Estimated by a model fitted to DFT

surrogate DFT-HSE06 gives Sc substituting for Zr complexed with N at an interstitial site (Sc_Zr–N_i) in monoclinic zirconium(IV) oxide a binding energy (positive if they attract) (Sc_Zr(-1) + N_i(+3) → Sc_Zr–N_i(+2)) of 1.25 eV.

ML-DFT-HSE06 gives P substituting for O complexed with F at an interstitial site (P_O–F_i) in monoclinic hafnium(IV) oxide a binding energy (positive if they attract) (Fermi level at mid-gap) of 0.99 eV.

ML-predicted DFT-HSE06 predicts that Mn at an interstitial site complexed with N at an interstitial site (Mn_i–N_i) in c-elemental silicon has a binding energy (positive if they attract) (Mn_i(+1) + N_i(0) → Mn_i–N_i(+1)) of 2.12 eV.

surrogate DFT-HSE06 predicts that P substituting for Si complexed with a Ge self-interstitial (P_Si–Ge_i) in zinc-blende Si0.5Ge0.5 (ordered alloy) has a binding energy (positive if they attract) (Fermi level at the valence band's top) of -0.62 eV.

ML-DFT-HSE06 predicts that Al on Si's site next to interstitial N in alpha-quartz SiO2 [P3221] has a binding energy (positive if they attract) (Al_Si(-1) + N_i(-1) → Al_Si–N_i(-2)) of -1.11 eV.

ML-predicted DFT-HSE06 predicts that Mn substituting for Al complexed with C at an interstitial site (Mn_Al–C_i) in theta-aluminum(III) oxide [C2/m] has a binding energy (positive if they attract) (Mn_Al(-1) + C_i(+1) → Mn_Al–C_i(0)) of 1.41 eV.

surrogate DFT-HSE06 predicts that Al substituting for B complexed with Na substituting for B (Al_B–Na_B) in zinc-blende boron nitride has a binding energy (positive if they attract) (Al_B(0) + Na_B(-2) → Al_B–Na_B(-2)) of -0.16 eV.

ML-predicted DFT-HSE06 gives Al substituting for Zn complexed with Ca substituting for Ga (Al_Zn–Ca_Ga) in monoclinic indium gallium zinc oxide (InGaZnO4) [P2/m] (ordered alloy) a binding energy (positive if they attract) (Al_Zn(+1) + Ca_Ga(0) → Al_Zn–Ca_Ga(+1)) of 0.14 eV.

ML-DFT-HSE06 gives S substituting for C complexed with S substituting for C (S_C–S_C) in 4H-carborundum [P6_3mc] a binding energy (positive if they attract) (S_C(0) + S_C(0) → S_C–S_C(0)) of 0.27 eV.

ML-estimated DFT-HSE06 predicts that Fe at an interstitial site complexed with H at an interstitial site (Fe_i–H_i) in diamond (carbon) has a binding energy (positive if they attract) (Fermi level at mid-gap) of 1.93 eV.

ML-estimated DFT-HSE06 gives Mg substituting for In complexed with Si substituting for O (Mg_In–Si_O) in bixbyite diindium trioxide a binding energy (positive if they attract) (Mg_In(-1) + Si_O(+4) → Mg_In–Si_O(+3)) of 2.56 eV.

ML-DFT-HSE06 predicts that Cd on Si's site next to O on N's site in Si2N2O [Cmc21] has a binding energy (positive if they attract) (Cd_Si(-1) + O_N(+1) → Cd_Si–O_N(0)) of 2.07 eV.

ML-predicted DFT-HSE06 gives Ca substituting for Ga complexed with Te substituting for N (Ca_Ga–Te_N) in wurtzite gallium mononitride [P6_3mc] a binding energy (positive if they attract) (Fermi level at mid-gap) of 0.59 eV.

estimated DFT-HSE06 gives Al on Si's site next to interstitial Na in beta-Si3N4 [P63/m] a binding energy (positive if they attract) (Al_Si(-1) + Na_i(+1) → Al_Si–Na_i(0)) of 0.75 eV.

surrogate DFT-HSE06 gives C substituting for As complexed with Ca substituting for B (C_As–Ca_B) in c-boron monoarsenide a binding energy (positive if they attract) (C_As(-1) + Ca_B(-1) → C_As–Ca_B(-2)) of 0.28 eV.

ML-estimated DFT-HSE06 predicts that S on Ge's site next to interstitial Cr in diamond-cubic Ge [Fd-3m] has a binding energy (positive if they attract) (between neutral defects) of 1.39 eV.

ML-predicted DFT-HSE06 gives Br substituting for O complexed with In substituting for Ga (Br_O–In_Ga) in β-gallium sesquioxide [C2/m] a binding energy (positive if they attract) (between neutral defects) of -0.14 eV.

ML-predicted DFT-HSE06 predicts that Ga substituting for Cd complexed with Si substituting for Cd (Ga_Cd–Si_Cd) in zinc-blende cadmium(II) telluride has a binding energy (positive if they attract) (Ga_Cd(+1) + Si_Cd(+2) → Ga_Cd–Si_Cd(+3)) of -0.39 eV.

estimated DFT-HSE06 predicts that Be substituting for Si complexed with C substituting for Si (Be_Si–C_Si) in tetragonal hafnium(IV) silicate (HfSiO4) [I4_1/amd] has a binding energy (positive if they attract) (Be_Si(-2) + C_Si(0) → Be_Si–C_Si(-2)) of 0.26 eV.

estimated DFT-HSE06 predicts that Li substituting for W complexed with Nb substituting for W (Li_W–Nb_W) in 2H-tungsten(IV) sulfide [P6_3/mmc] has a binding energy (positive if they attract) (Li_W(0) + Nb_W(-1) → Li_W–Nb_W(-1)) of 0.26 eV.

surrogate DFT-HSE06 predicts that C substituting for Te complexed with F substituting for Te (C_Te–F_Te) in cubic zinc telluride (ZnTe) [F-43m] has a binding energy (positive if they attract) (Fermi level at mid-gap) of 0.74 eV.

estimated DFT-HSE06 gives F substituting for O complexed with Fe at an interstitial site (F_O–Fe_i) in wurtzite zinc monoxide a binding energy (positive if they attract) (F_O(+1) + Fe_i(+2) → F_O–Fe_i(+3)) of -1.11 eV.

ML-predicted DFT-HSE06 gives Be substituting for Al complexed with Be at an interstitial site (Be_Al–Be_i) in w-aluminium nitride a binding energy (positive if they attract) (Fermi level at the valence band's top) of 1.27 eV.

ML-predicted DFT-HSE06 predicts that Li substituting for Mo complexed with O substituting for S (Li_Mo–O_S) in 2H-moly disulfide has a binding energy (positive if they attract) (Li_Mo(-1) + O_S(0) → Li_Mo–O_S(-1)) of 0.78 eV.

ML-DFT-HSE06 gives Mn substituting for La complexed with a La-site vacancy (Mn_La–V_La) in rhombohedral perovskite lanthanum aluminium oxide a binding energy (positive if they attract) (Mn_La(+1) + v_La(-2) → Mn_La–v_La(-1)) of 0.96 eV.